Surrogate-model predictions

1. InS(010) (Pnnm) covered by HfTe₃(001) (P2₁/m): ML-predicted r²SCAN+rVV10 (remark: this method failed a lab check: work of separation) separation work 0.28 J m-2
2. Zn(0001) (P6₃/mmc) covered by VRh₃(111) (Pm3̄m): ML-predicted r²SCAN+rVV10 separation work 3.65 J m-2
3. Si₃Ge(112) (P4̄m2) [diamond structure (110)] covered by Th₃Sb₄(110) (I4̄3d): ML-predicted r²SCAN+rVV10 separation work 1.73 J m-2
4. Im-3m Nb(110) on Fd-3m Si(111): ML-predicted r²SCAN+rVV10 (remark: this method failed a lab check: work of separation) separation work 3.71 J m-2
5. RbAlF₄(100) (P4/mbm) covered by Li₂PdO₂(011) (Immm): ML-predicted r²SCAN+rVV10 separation work 0.59 J m-2
6. GaP(110) (F4̄3m) covered by TiSi(001) (Pnma): ML-predicted r²SCAN+rVV10 (remark: this method failed a lab check: work of separation) separation work 1.39 J m-2
7. Sr-terminated SrHfO₃(010)/AgMg(110) interface: ML-predicted r²SCAN+rVV10 (remark: this method failed a lab check: a work of adhesion's change between two substrates) ideal work of separation (W_sep) 0.9 J m-2
8. InGaSb₂(112) (P4̄m2) [zincblende (110)] covered by Mo₃B₂(201) (P4/mbm): ML-predicted r²SCAN+rVV10 (remark: this method failed a lab check: work of separation) separation work 2.12 J m-2
9. SrMoO₃(110)/NiAl(110) interface: ML-predicted r²SCAN+rVV10 (remark: this method has passed no lab check, and failed one on pairs that react) ideal work of separation (W_sep) 1.49 J m-2
10. Ca(111) (Fm3̄m) covered by NiSi(001) (Pnma): ML-predicted r²SCAN+rVV10 separation work 2.43 J m-2
11. PbBr₂(001) (Pnma) covered by GaF₃(011̄2) (R3̄c): ML-predicted r²SCAN+rVV10 separation work 0.32 J m-2
12. BiTi₈O₇(010) (Cmmm) covered by Ti₂InN(0001) (P6₃/mmc): ML-predicted r²SCAN+rVV10 separation work 3.38 J m-2
13. P6222 NbSi2(0001) on F-43m ZnTe(111)B: ML-predicted r²SCAN+rVV10 (remark: this method failed a lab check: work of separation) separation work 1.19 J m-2
14. BeO(0001)B (P6₃mc) covered by Nb₂GaC(0001) (P6₃/mmc): ML-predicted r²SCAN+rVV10 (remark: this method failed a lab check: work of separation) separation work 2.25 J m-2
15. OsAs₂(010) (Pnnm) covered by CaMg₂N₂(0001) (P3̄m1): ML-predicted r²SCAN+rVV10 separation work 0.85 J m-2
16. Zr₃Te(110) (I4̄) covered by HfC(100) (Fm3̄m): ML-predicted r²SCAN+rVV10 separation work 2.95 J m-2